Surrogate-model predictions

When the Au-on-C substitution paired with Ga substituting for C at nearest-neighbour distance in 4H-SiC is calculated with ML-HSE06, the stabilization energy of the pair in Au_C(-1) + Ga_C(-1) → Au_C–Ga_C(-2) is 0.25 eV.
We ran estimated HSE06 on substitutional Cl on the N site next to the H_i defect in BN (F-43m) and found that its neutral-state association energy is 3.2 eV.
When S replacing an O atom beside Be substituting for Hf in baddeleyite-type HfO2 is calculated with surrogate HSE06, the binding energy for Be_Hf(0) + S_O(+4) → Be_Hf–S_O(+4) is 5.68 eV.
We ran ML-HSE06 on a complex of rhenium at an aluminum site and zirconium substituting for aluminum in alpha-Al2O3 (R-3c) and found that its binding energy of the +3 complex is -0.64 eV.